P0.77W0.16Ga0.07O2.51 glass by ML-r2SCAN+rVV10 (remark: a learned potential made the glass) -> mean coordination of the cations 4.37
amorphous Sb39Sn31Zn30 oxide by ML-r2SCAN+rVV10 (remark: a learned potential made the glass) -> mean coordination of the cations 5.31
amorphous Ta60Al40 oxide by ML-r2SCAN+rVV10 (remark: a learned potential made the glass) -> mean coordination of the cations 5.16
Ti0.48Bi0.28Nb0.24O1.98 glass by ML-r2SCAN+rVV10 (remark: a learned potential made the glass) -> mean coordination of the cations 5.74
amorphous La71Al29 oxide by ML-r2SCAN+rVV10 (remark: a learned potential made the glass) -> mean coordination of the cations 5.93
amorphous Si61Fe23Sn16 oxide by ML-r2SCAN+rVV10 (remark: a learned potential made the glass) -> mean coordination of the cations 4.34
In0.64Sn0.19Ga0.17O1.59 glass by ML-r2SCAN+rVV10 (remark: a learned potential made the glass) -> mean coordination of the cations 5.54
amorphous Si59Lu24W17 oxide by ML-r2SCAN+rVV10 (remark: a learned potential made the glass) -> mean coordination of the cations 4.63
HfSiOxNy glass (Hf:Si = 75:25, O:N = 53:47) by ML-r2SCAN+rVV10 (remark: a learned potential made the glass) -> mean coordination of the cations 5.48
Al0.5Zr0.28B0.22O1.64 glass by ML-r2SCAN+rVV10 (remark: a learned potential made the glass) -> mean coordination of the cations 4.83
ZrSrScOxNy glass (Zr:Sr:Sc = 81:13:6, O:N = 70:30) by ML-r2SCAN+rVV10 (remark: a learned potential made the glass) -> mean coordination of the cations 6.08
Te0.82Al0.18O1.91 glass by ML-r2SCAN+rVV10 (remark: a learned potential made the glass) -> mean coordination of the cations 4.05
Si0.45K0.29La0.26O1.435 glass by ML-r2SCAN+rVV10 (remark: a learned potential made the glass) -> mean coordination of the cations 5.57
Hf0.61Ti0.18Y0.11Ta0.1O1.995 glass by ML-r2SCAN+rVV10 (remark: a learned potential made the glass) -> mean coordination of the cations 6.29
Ta0.78Al0.22O2.28 glass by ML-r2SCAN+rVV10 (remark: a learned potential made the glass) -> mean coordination of the cations 5.32
SiAlYOxNy glass (Si:Al:Y = 64:31:5, O:N = 93:7) by ML-r2SCAN+rVV10 (remark: a learned potential made the glass) -> mean coordination of the cations 4.18